## monoclinic Hf2Rh3In4 [#12]
ML-r2SCAN results
predicted band gap with SOC: 0.0 eV

## monoclinic Sc2Mo4Mg3C3 [#15]
ML-r2SCAN results
density ρ: 5.4 g/cc

## rhombohedral CsBiO2 [#166]
ML-r2SCAN results
hole mass parallel to the c-axis: 2.4 mₑ

## La3BiSe6 [R-3], at 300 K
ML-r2SCAN+rVV10 results
median phonon group velocity (heat-carrying modes): 1.6 km s⁻¹

## orthorhombic LiGeScTe3 [#44]
ML-r2SCAN results
cohesive energy of the solid: 3.6 eV per atom

## orthorhombic Fe2Cu15Sb4 [#38]
ML-r2SCAN results
R(450 nm): 59 %

## orthorhombic La2Mg4NiFe [#38]
ML-r2SCAN results
interband part of Im ε(ω) at a photon energy of 0.5 eV: 65

## C20H14MgN16S2 [P-1]
ML-r2SCAN+SOC results
spin-splitting parameter α of the conduction band: 0.000 eV Å

## monoclinic lithium pyrosilicate [#9]
ML-r2SCAN+SOC results
spin-splitting parameter α of the conduction band: 0.006 eV Å

## PbSn2Se3 [P-3m1]
ML-HSE06 results
predicted band gap with SOC: 0.0 eV

## hexagonal MnTeSe4 [#187]
ML-r2SCAN+rVV10 results
stiffness matrix element C33: 32 GPa

## ZnSc2S4 [Fd-3m]
ML-r2SCAN results
vibrational Helmholtz energy A_vib at 100 K: 39 meV/atom

## Li5ScO4 [Pmmn]
ML-r2SCAN+SOC results
valence-band linear Rashba/Dresselhaus spin-splitting coefficient: 0.000 eV Å

## tetragonal Hf3In8Cu32Au5 [#123]
ML-r2SCAN results
maximum Drude plasma frequency: 5.2 eV

## tetragonal Na2U2TiO8F2 [#141]
ML-r2SCAN results
m_e* in the ab plane: 18 mₑ

## monoclinic Mo32O47 [#5]
ML-r2SCAN+U+rVV10 shifted to the HSE06 gap results
E_onset (direct absorption, α = 10/μm): 2.3 eV

## Ti5MnC6 [C2/m]
ML-r2SCAN results
cohesive energy of the solid: 6.9 eV per atom

## monoclinic ZrSiSb4 [#10]
ML-r2SCAN results
real permittivity ε′ at 633 nm: 9

## orthorhombic TiCrBO4 [#74]
ML-r2SCAN results
min(E_non-FM) − E_FM: -26 meV per magnetic atom

## SrCa3O2(O2)2 [P4/nmm]
ML-r2SCAN+SOC results
spin splitting of the valence band: 0.0 meV

## trigonal CaMgAu2Al2 [#164]
ML-r2SCAN results
interband part of Im ε(ω) at a photon energy of 3 eV: 11

## monoclinic AsOF [#9]
ML-r2SCAN+rVV10 results
vibrational Helmholtz energy A_vib at 298 K: 15 meV/atom

## orthorhombic MnNb8Ge7 [#47]
ML-r2SCAN results
magnitude of the spin polarization at the Fermi level: 0 %

## HfZr3Sb2Se2 [P4/nmm]
ML-r2SCAN results
interband part of Im ε(ω) at a photon energy of 1.25 eV: 19